Predictions of a model fitted to DFT for real and hypothetical materials (not calculations).

At the ML-r2SCAN level, ScMo [Pm-3m] shows a mean linear thermal expansion at 300 K of 10.5 ppm/K.

At the ML-r2SCAN level, rhombohedral neodymium indate [R3] shows a shear modulus of 50 GPa.

At the ML-r2SCAN+rVV10 level, amorphous Sn36Nb22Zn22Ag20 oxide (remark: a learned potential made the glass) shows a formation energy of -1.89 eV/atom.

At the ML-r2SCAN+rVV10 level, tetragonal CuInAlTe₄ [P4/nmm] shows a bulk modulus of 30.5 GPa.

At the ML-r2SCAN+U level, tetragonal ScCrCuHO₆ [I-42m] shows a hole mass of 4.3 m_e.

According to ML-r2SCAN+rVV10, P₄Se₄₉Te₄₇ glass (remark: a learned potential made the glass) has a formation energy of 0.10 eV/atom.

According to ML-r2SCAN+rVV10, Si₀.₇₉Al₀.₁₁B₀.₁OxNy glass (N/(N+O) = 0.22) (remark: a learned potential made the glass) has a density of 2.42 g/cm³.

At the ML-PBEsol with spin–orbit coupling level, NiCu4P2 [I4/m] shows a resistivity at 300 K of 26.0 μΩ cm.